Estimates for ideal, clean interfaces

| Compound | Method | Remark | Result |
|---|---|---|---|
| Fm-3m InTe(100) on Pmn21 AgCd2GaS4(100) | ML-estimated r2SCAN+rVV10 | this method failed a lab check: work of separation | ideal work of separation (W$_{sep}$) 0.52 J/m2 |
| rhombohedral Ni$_{3}$Se$_{2}$ (01-12)/hexagonal Ti$_{3}$Se$_{4}$ (11-20) junction | ML-estimated r2SCAN+rVV10 | - | ideal work of separation (W$_{sep}$) 0.87 J/m2 |
| P4/mmm TaRu(101) on Im-3m W(110) | ML-estimated r2SCAN+rVV10 | - | ideal work of separation (W$_{sep}$) 6.17 J/m2 |
| Pmc21 AlGaN2(010) [wurtzite (10-10)] on Pnma Sr2Si(001) | ML-estimated r2SCAN+rVV10 | - | ideal work of separation (W$_{sep}$) 1.39 J/m2 |
| orthorhombic Nb$_{3}$B$_{4}$ (001)/cubic ScAl$_{3}$ (100) junction | ML-estimated r2SCAN+rVV10 | - | ideal work of separation (W$_{sep}$) 3.45 J/m2 |
| orthorhombic VB (010)/hexagonal WSe$_{2}$ (0001) junction | ML-estimated r2SCAN+rVV10 | this method failed a lab check: work of separation | ideal work of separation (W$_{sep}$) 1.89 J/m2 |
| cubic LaSe (100)/orthorhombic Rh$_{2}$S$_{3}$ (100) junction | ML-estimated r2SCAN+rVV10 | this method failed a lab check: work of separation | ideal work of separation (W$_{sep}$) 2.28 J/m2 |
| trigonal Ta$_{2}$N (0001)/W (110) [Im-3m] junction | ML-estimated r2SCAN+rVV10 | - | ideal work of separation (W$_{sep}$) 6.66 J/m2 |
| Pd(001) on YSi(010) (CrB structure) | ML-estimated r2SCAN+rVV10 | this method has passed no lab check, and failed one on pairs that react | separation work 3.74 J/m2 |
| Im-3m Cs(111) on P6/mmm NdGa2(0001) | ML-estimated r2SCAN+rVV10 | - | ideal work of separation (W$_{sep}$) 0.9 J/m2 |
| Pt(111) on SiO2(110) (rutile structure) | ML-estimated r2SCAN+rVV10 | this method failed a lab check: a work of adhesion's change between two substrates | separation work 0.73 J/m2 |
| AgMg (110)/Mo-ended MoB$_{2}$ (0001) stack | ML-estimated r2SCAN+rVV10 | this method has passed no lab check, and failed one on pairs that react | separation work 3.07 J/m2 |
| cubic Co$_{2}$FeSi (100)/trigonal La$_{2}$O$_{2}$Se (01-11) junction | ML-estimated r2SCAN+rVV10 | this method failed a lab check: work of separation | ideal work of separation (W$_{sep}$) 1.82 J/m2 |
| orthorhombic Ir$_{2}$Si (010)/cubic ThN (100) junction | ML-estimated r2SCAN+rVV10 | - | ideal work of separation (W$_{sep}$) 3.21 J/m2 |
| cubic PrHg (110)/cubic Co$_{2}$FeAl (110) junction | ML-estimated r2SCAN+rVV10 | - | ideal work of separation (W$_{sep}$) 2.94 J/m2 |
| tetragonal Nb$_{3}$Si$_{2}$ (111)/tetragonal TiAl$_{3}$ (101) junction | ML-estimated r2SCAN+rVV10 | - | ideal work of separation (W$_{sep}$) 3.81 J/m2 |
| R-3m RbHoO2(10-14) on P-3m1 Nd2O2S(0001) | ML-estimated r2SCAN+rVV10 | - | ideal work of separation (W$_{sep}$) 1.04 J/m2 |
| tetragonal Pt$_{3}$Ge (101)/cubic PbTe (100) junction | ML-estimated r2SCAN+rVV10 | this method failed a lab check: work of separation | ideal work of separation (W$_{sep}$) 1.37 J/m2 |
| cubic BaO (100)/tetragonal CoF$_{2}$ (100) junction | ML-estimated r2SCAN+rVV10 | - | ideal work of separation (W$_{sep}$) 0.55 J/m2 |
| P21/m ZrSe3(001) on P3221 SiO2(10-10) | ML-estimated r2SCAN+rVV10 | - | ideal work of separation (W$_{sep}$) 0.41 J/m2 |
| cubic Ta (110)/cubic TiIr$_{3}$ (110) junction | ML-estimated r2SCAN+rVV10 | - | ideal work of separation (W$_{sep}$) 6.44 J/m2 |
| cubic VTc (111)/cubic AlSb (111)A junction | ML-estimated r2SCAN+rVV10 | this method failed a lab check: work of separation | ideal work of separation (W$_{sep}$) 3.75 J/m2 |
| hexagonal Nb$_{5}$N$_{6}$ (0001)/rhombohedral Bi$_{3}$Se$_{4}$ (0001) junction | ML-estimated r2SCAN+rVV10 | - | ideal work of separation (W$_{sep}$) 1.8 J/m2 |
| cubic Ni (111)/orthorhombic ScAlN$_{2}$ (010) [wurtzite (10-10)] junction | ML-estimated r2SCAN+rVV10 | this method failed a lab check: work of separation | ideal work of separation (W$_{sep}$) 2.1 J/m2 |
| Mg (0001)/AlF$_{3}$ (01−12) stack | ML-estimated r2SCAN+rVV10 | this method failed a lab check: a work of adhesion's change between two substrates | separation work 0.49 J/m2 |
| monoclinic HgCdO$_{2}$ (100)/orthorhombic CaSO$_{4}$ (100) junction | ML-estimated r2SCAN+rVV10 | - | ideal work of separation (W$_{sep}$) 0.81 J/m2 |
| Fm-3m Ca(100) on P-3m1 HfTe2(0001) | ML-estimated r2SCAN+rVV10 | - | ideal work of separation (W$_{sep}$) 1.32 J/m2 |
| P42/mmc PtS(100) on P-3m1 Nd2O2Se(0001) | ML-estimated r2SCAN+rVV10 | - | ideal work of separation (W$_{sep}$) 1.23 J/m2 |
| tetragonal InBi (001)/orthorhombic VB (010) junction | ML-estimated r2SCAN+rVV10 | - | ideal work of separation (W$_{sep}$) 2.59 J/m2 |
| cubic Au (110)/monoclinic LuNbO$_{4}$ (110) junction | ML-estimated r2SCAN+rVV10 | this method failed a lab check: work of separation | ideal work of separation (W$_{sep}$) 0.85 J/m2 |
| R-3m KNdS2(10-14) on Fm-3m NaBr(100) | ML-estimated r2SCAN+rVV10 | - | ideal work of separation (W$_{sep}$) 0.57 J/m2 |
| tetragonal Ba$_{2}$ZrO$_{4}$ (001)/orthorhombic SrZrO$_{3}$ (101) junction | ML-estimated r2SCAN+rVV10 | - | ideal work of separation (W$_{sep}$) 2.54 J/m2 |